Machine-learning estimates, not calculations

At the ML-hybrid DFT (HSE06) level, a copper–lanthanum defect pair (Cu_i–La_Zr) in baddeleyite (zirconium(IV) oxide) shows a binding energy Eb (positive if bound) for neutral defects of 4.4 eV.